Learned estimates of DFT results for possibly hypothetical materials (not simulated directly)

[ML-r2SCAN+U] rhombohedral MnO₂Sn (R3̄m, No. 166), neutral Sn monovacancy, Sn-rich limit: defect formation enthalpy ΔH_f = 0.64 eV